formula; space group; method; predicted band gap [eV]
HfTa₂Ti₄HgB₁₃; No. 191; ML-r2SCAN+rVV10; 0.0
Cs2PtCl4; P4/mmm; ML-r2SCAN+rVV10; 2.2
Ba₂Zr₃WF₂₀; No. 1; ML-r2SCAN0; 4.6
Hf₆In₅Sn; No. 71; ML-DFT (r2SCAN); 0.0
SnGe₅Si; No. 5; ML-DFT (r2SCAN); 0.5
AlVO₃; No. 8; ML-r2SCANh; 2.1
CaAg10Ga2; Fmmm; ML-DFT (r2SCAN); 0.0
Ca₁₂Ta₁₄Cu₂₁Ni₇; No. 143; ML-DFT (r2SCAN); 0.0
Lu₂Se₂S; No. 166; ML-vdW-DF-cx; 1.3
Ti₂Ru₃Sn; No. 194; ML-DFT (r2SCAN); 0.0
Sr₂ThPaFe₈; No. 139; ML-DFT (r2SCAN); 0.0
GdGa₁₈B₅N₂₄; No. 1; ML-SCAN; 2.5
NaSrGdH₆; No. 143; ML-DFT (r2SCAN); 3.3
TiMn₃CoN₂; No. 12; ML-DFT (r2SCAN); 0.0
solongoite (Ca₂[B₃O₄(OH)₄]Cl); -; ML-TASK; 7.6
Sr₂Zn₃Al; No. 8; ML-DFT (r2SCAN); 0.0